# Output of a DFT surrogate for materials that may not exist (not first-principles results)

When AlSb (001) contacted by NiSi is calculated with ML-r²SCAN, the interfacial energy σ is 1.12 J m⁻². We ran ML-r2SCAN+rVV10 with HSE06 band edges on a sulfur-for-fluorine substitution (S_F) in C₁₈H₆F₆N₂O₄ (P2₁/c, no. 14) (remark: further charges may be stable) and found that its (0/−1) defect level above the top of the valence band is 1.86 eV. We ran ML-r2SCAN+rVV10 on amorphous AsSeS (atomic ratio As:Se:S = 29:36:35) (remark: a learned potential made the glass) and found that its elastic modulus (E) is 13.2 GPa. We ran ML-r2SCAN+rVV10 on I-42d CuGaSe2(110) on P63mc CdSe(10-10) (remark: this method failed a lab check) and found that its interfacial work of separation is 0.40 J m⁻². We ran ML-r²SCAN on a neutral vacancy on the nitrogen sublattice (V_N) in Ga₃Sc₆Y₈Si₂N₈ (P3̄m1, no. 164) (N-rich) and found that its defect formation energy is 4.57 eV. When Y6SiAgS4 (I4/mmm) is calculated with ML-r²SCAN, the incompressibility is 86 GPa. We ran ML-r²SCAN on AgPdYLa (Amm2, no. 38) and found that its ΔE_f is -0.57 eV atom⁻¹. We ran ML-r2SCAN+rVV10 on amorphous Ge–Si–Nb–O (13.1 at.% Ge, 10.2 at.% Si, 8.6 at.% Nb and 68.1 at.% O) (remark: a learned potential made the glass) and found that its ΔE_form is -2.42 eV atom⁻¹. We ran ML-r²SCAN on Ba4NiGe (Cmce) and found that its incompressibility is 13.7 GPa. When a vacancy on the tin sublattice (V_Sn) in SnZr₃CaSr₃O₁₂ (P1̄, no. 2) is calculated with ML-r2SCAN with HSE06 band edges (remark: further charges may be stable), the (+1/0) defect level above the top of the valence band is 1.47 eV. We ran ML-r2SCAN+rVV10 on the (041) surface of GeSe (Cmcm) (from the bulk band edges) and found that its E_vac − E_VBM is 4.80 eV. We ran ML-HSE06, on the structure from r2SCAN+U on Hf₂Ru₄Pt₃Ni₃O₁₈ (P3, no. 143) and found that its high-frequency dielectric constant ε_∞ is 7.69.